Properties predicted by machine learning for possibly hypothetical materials:

compound	space group	theory	ε_∞
tetragonal sodium cadmium indium fluoride NaCdInF6	P42nm	ML-r²SCAN and HSE06	2.1
CuHfF6	P-1	ML-r²SCAN and HSE06	2.2